Neural-network predictions for known or invented materials (not calculations).

- amorphous In76Ga16Sn8 oxide: ML-r2SCAN+rVV10 (remark: a learned potential made the glass) mean coordination of the cations 5.5
- tetragonal Cs3Cu2Br2Cl5 in I4/mmm, No. 139: ML-r2SCAN+rVV10 magnetic moment 0.00 μB/atom
- orthorhombic SrCaGaSn in Amm2, No. 38: ML-r2SCAN meta-GGA absorption of a small sphere in water (700 to 1350 nm) 4.8 μm²/μm³
- Na3N in Fm-3m: ML-r2SCAN+rVV10 Debye temperature of the mean phonon frequency 381 K
- PtAu2Zn2Bi2 in C2/m: ML-r2SCAN+rVV10 elastic constant (C12) 74 GPa
- tetragonal VRu6Ge in P4/mmm, No. 123: ML-r2SCAN meta-GGA states at the Fermi level 0.9 per eV per atom
- orthorhombic BaCuSnO4 in Imma, No. 74: ML-r2SCAN+U shifted to the HSE06 gap onset of direct absorption at 10 per μm 4.0 eV
- orthorhombic CsLiCdP2O7 in Pmc21, No. 26: ML-r2SCAN meta-GGA distance to the next valence band 0.00 eV
- orthorhombic Ca3Ag3Zn8 in Immm, No. 71: ML-r2SCAN meta-GGA mean interband ε2 from 800 to 2500 nm 50
- hexagonal BaRhZn in P-62m, No. 189: ML-r2SCAN meta-GGA highest plasma frequency 3.4 eV
- Ga(010)/TaN-terminated ε-Fe2N-structured Ta2N(10−11): ML-r2SCAN+rVV10 (remark: this method failed a lab check) contact angle 49 degrees
- monoclinic SrGa3O8 in C2/m, No. 12: ML-r2SCAN+U and HSE06 refractive index 1.7
- TlBa2F7 in Cmm2: ML-r2SCAN+U vibrational free energy (200 K) 16 meV/atom
- rhombohedral Y2FeZn3 in R-3m, No. 166: ML-r2SCAN meta-GGA unscreened plasma energy of free electrons 3.7 eV
- hexagonal Pd2SbPo in P-6m2, No. 187, neutral Po monovacancy (VPo), Po-rich limit: ML-r2SCAN meta-GGA unrelaxed formation energy 1.6 eV
- orthorhombic Rb2MnCrS4 in Fddd, No. 70: ML-r2SCAN+rVV10 gap slope with pressure -11 meV/GPa
- cubic YCo4Sc3O12 in Im-3, No. 204: ML-r2SCAN+U shifted to the HSE06 gap predicted onset above band gap 0.16 eV
- orthorhombic Rb3CoBi2 in Pnma, No. 62: ML-r2SCAN and HSE06 highest polar longitudinal frequency 219 cm-1
- KAgSnF6 in P-31c: ML-r2SCAN shifted to the HSE06 gap predicted onset above band gap 1.01 eV
- orthorhombic HfGeS3 in Pnma, No. 62: ML-r2SCAN+rVV10 and r2SCAN electron polaron binding 45 meV
- KNaFeO3 in C2/c: ML-r2SCAN+U shifted to the HSE06 gap refractive index at long wavelengths 2.0
- orthorhombic Y3Mg4In4 in Immm, No. 71: ML-r2SCAN meta-GGA reflectance (450 nm) 58 %
- rhombohedral GeZn3Te6 in R-3, No. 148: ML-r2SCAN meta-GGA sunlight absorbed by an opaque piece 61 %
- monoclinic CsRaAsS3 in P21/c, No. 14, at T = 300 K: ML-r2SCAN+rVV10 four phonon percent of heat carrying phonons scattering 16